crystal  space group  system  functional  E_surf [J m⁻²]
Ce4Hf5Ga6  Cmc21  (001) surface  ML-r²SCAN  1.41